Estimates from a network trained on simulations for possibly hypothetical materials (not first-principles results).

ML-r2SCAN gives BaCu2(SeO3)2Cl2 in P21, monoclinic an elastic constant (C44) of 23.1 GPa. ML-r2SCAN+rVV10 predicts that Ba2GeO4 in Fddd, orthorhombic has an isochoric specific heat at 298 K of 0.345 J/(g K).